We used a machine-learned model to estimate what the named method would give for every value below; these are not calculations or measurements. Some random noise has been added.

For the Sn(100)/β-YF3-type YF3(001) boundary decorated with 5.7e14 Cl atoms per square centimetre (remark: not checked against measurements), the separation energy per unit area (after relaxation, impurity kept on the side that minimizes the energy) expected from ML-estimated r2SCAN is 0.4 J/m².
If you need the defect-pair binding energy for the F_C substitutional defect as a nearest neighbour of one F atom in place of a host C atom in 3C-SiC (remark: all defects neutral), ML-estimated HSE06 gives 1.9 eV.
In this work, the interstitial trapping energy for interstitial Na trapped by the dopant-decorated vacancy BiV in germanium (remark: all defects neutral) at the ML-estimated HSE06 level is about 1.70 eV.
With ML-estimated HSE06, the pairwise binding energy for the 1NN complex of Hf at a site normally held by Te with the Sb_Mo substitutional defect in monolayer MoTe2 (remark: all defects neutral) is 2.1 eV.
For the cluster binding energy (isolated neutral vacancy and dopants minus the neutral cluster) of the vacancy-dopant cluster AlP2V in silicon, ML-estimated HSE06 yields about 4.5 eV.
When a pair of adjacent defects in SiGe, ordered as zinc blende (the real alloy is random) comprising a single F atom replacing Ge and the F_Ge substitutional defect is treated with ML-estimated HSE06, the binding energy (neutral pair relative to its separate neutral parts, positive if bound) is 1.78 eV.
Note on B on a host lattice site at an interface site in the Rh/SiGe(001) stack (remark: an idealized interface): interfacial dopant segregation energy with ML-estimated r2SCAN is -0.2 eV.
With the ML-estimated HSE06 functional, the neutral complex binding energy for a complex of a single O interstitial and Cr at an interstitial site at nearest-neighbour separation in GaP (F-43m) works out to about 1.7 eV.
